{"formula": "LaNiAu4Si2", "sg": "R-3m", "xc": "ML-r2SCAN", "unscreened plasma frequency [eV]": 4.48}
{"formula": "CuAl2S4", "sg": "Fd-3m", "xc": "ML-r2SCAN", "unscreened plasma frequency [eV]": 2.48}
{"formula": "SrMnAuP", "sg": "R3m", "xc": "ML-r2SCAN", "unscreened plasma frequency [eV]": 2.68}
{"formula": "ZrSc6Te3WSe4", "sg": "P-31m", "xc": "ML-r²SCAN+rVV10", "unscreened plasma frequency [eV]": 2.29}
{"formula": "Ta2Nb3Mo3", "sg": "P-4m2", "xc": "ML-r2SCAN", "unscreened plasma frequency [eV]": 6.73}
{"formula": "Y4Hf2Ga3C3", "sg": "C2/c", "xc": "ML-r2SCAN", "unscreened plasma frequency [eV]": 2.46}
{"formula": "Gd2OsAg", "sg": "P4/mmm", "xc": "ML-r2SCAN", "unscreened plasma frequency [eV]": 4.32}
{"formula": "Ti3P2Ru", "sg": "P6_3cm", "xc": "ML-r2SCAN", "unscreened plasma frequency [eV]": 2.21}